Machine-learning estimates, not calculations

Task: estimate the ML-predicted r2SCAN+rVV10 result for RuAl(110) on InTaO4(−111) (wolframite structure) (remark: this method failed a lab check: a work of adhesion's change between two substrates).
Answer: work of separation 1.72 J/m²

Task: estimate the ML-predicted r2SCAN+rVV10 result for a rhombohedral PdCoO₂(0001)/orthorhombic PtGe₂(010) stack.
Answer: work of separation 3.8 J/m²

Q: What does ML-predicted r2SCAN+rVV10 give for a tetragonal TaO₂(100)/cubic Mo₃Ge(110) stack?
A: The work of separation is 2.46 J/m².

Task: estimate the ML-predicted r2SCAN+rVV10 result for an antifluorite Ir₂P(110)/cubic AlSb(110) stack (remark: this method failed a lab check: work of separation).
Answer: work of separation 2.37 J/m²

Task: estimate the ML-predicted r2SCAN+rVV10 result for a rhombohedral LaAlO₃(101̄4)/cubic ScPdSb(110) stack.
Answer: work of separation 1.4 J/m²

Task: estimate the ML-predicted r2SCAN+rVV10 result for Fm-3m Au(100) on Im-3m Nb(111).
Answer: work of separation 3.81 J/m²

Task: estimate the ML-predicted r2SCAN+rVV10 result for a cubic TiIr₃(111)/NaCl-type LaBi(100) stack.
Answer: work of separation 2.52 J/m²

Task: estimate the ML-predicted r2SCAN+rVV10 result for a cubic Nb₃Sn(110)/B2 ErMg(110) stack.
Answer: work of separation 3.08 J/m²